Surrogate-model predictions

Formula	Theory	Remark	Work of separation per unit area [J/m2]
Im-3m V(110) on Fm-3m LiCl(100)	ML-r²SCAN+rVV10	this method failed a lab check: work of separation	0.54
TiAl3 (112)/TlAgTe (100)	ML-r²SCAN+rVV10	this method failed a lab check: work of separation	1.05
C2/m NbAs2(001) on I4/mmm WSi2(001)	ML-r²SCAN+rVV10	-	3.52
LuMg (100)/TiIr3 (110)	ML-r²SCAN+rVV10	-	5.58